Formula & Functional & Remark & Schottky barrier height for electrons [eV] \\
\hline
Td-MoTe$_2$–ML WS$_2$ interface & ML-r²SCAN+rVV10 with HSE06 band edges & this method failed a lab check & 0.95 \\